# Predictions of a model fitted to DFT for possibly hypothetical materials (not simulated directly)

Within an ML model of the study of adsorption in HSE06+D4 (starting from r2SCAN's structures), a (0001)-oriented SrNi surface (R3̄m) is found to have a hydrogen adsorption energy E_ads at the HSE06-D4 level of -0.65 eV.
Within ML-RPBE, a (114)-oriented La₁₁Nb₃B₃O₂₈ surface (Immm) is found to have an E_ads(H) from RPBE of -0.37 eV.
Within an ML model of the study of adsorption in HSE06+D4 (starting from r2SCAN's structures), a (011)-oriented dilithium cuprate surface (Immm) is found to have a HSE06-D4 adsorption energy of OH of 0.96 eV.
Within ML-RPBE, a (202̄3)-oriented lanthanum monosulphide surface (P6₃/mmc) is found to have an E_ads(N) from RPBE of -1.31 eV.
Within an ML model of the study of adsorption in HSE06 (starting from r2SCAN's structures), the (10-12) surface of Ba3SrTa2O9 (P-3m1) is found to have an OH adsorption energy (HSE06) of 1.03 eV.
a (133̄)-oriented lithium metathiogermanate surface (Cc) was studied in ML-RPBE, where its E_ads(H) from RPBE equals 0.25 eV.
Within ML-r2SCAN, a (001)-oriented Ti₅NbBi₂ surface (P4̄m2) is found to have a r²SCAN adsorption energy of H₂O of -1.08 eV.
a (112)-oriented FePd₆Pt surface (P4/mmm) was studied in ML-RPBE, where its E_ads(H) from RPBE equals -0.41 eV.